Surrogate-model predictions

When Fm-3m Al(111) on a R-3c InF3(10-14) substrate is calculated with ML-estimated r2SCAN+rVV10 (remark: this method failed a lab check: work of separation), the work of separation per unit area is 1.58 J/m2.
When R-3m Ti5Al2C3(0001) on an I-42d CuGaTe2(103) substrate is calculated with ML-estimated r2SCAN+rVV10 (remark: this method failed a lab check: work of separation), the work of separation per unit area is 2.85 J/m2.
We ran ML-estimated r2SCAN+rVV10 on P4/mbm Ta3B2(110) on a Fm-3m PtSn2(110) substrate and found that its work of separation per unit area is 3.4 J/m2.
We ran ML-estimated r2SCAN+rVV10 on Fm-3m Co(111) on a R-3 ZnPtF6(01-12) substrate (remark: this method failed a lab check: work of separation) and found that its work of separation per unit area is 0.94 J/m2.
We ran ML-estimated r2SCAN+rVV10 on P-3m1 CaO2H2(0001) on a Cmce LaOS(111) substrate and found that its work of separation per unit area is 0.6 J/m2.
We ran ML-estimated r2SCAN+rVV10 on Au(111) bonded to C-terminated Ti3AlC(001) (remark: this method has passed no lab check, and failed one on pairs that react) and found that its interface separation energy is 2.57 J/m2.
We ran ML-estimated r2SCAN+rVV10 on Pa-3 MgTe2(100) on a Fm-3m RbI(100) substrate and found that its work of separation per unit area is 0.27 J/m2.
When Fm-3m HfB12(111) on R-3c InF3(0001) is calculated with ML-estimated r2SCAN+rVV10 (remark: this method failed a lab check: work of separation), the work of separation per unit area is 1.38 J/m2.